{"formula": "InAs/Zn0.75Cd0.25Te heterostructure (substrate: InAs(110))", "xc": "ML-HSE06 + spin-orbit coupling", "remark": "this method failed a lab check", "Ec(second layer) - Ec(first layer) [eV]": 1.44}
{"formula": "Au3Mo3Al8MnTa9", "sg": "P4/mmm", "xc": "ML-r2SCAN meta-GGA", "plasma frequency [eV]": 3.01}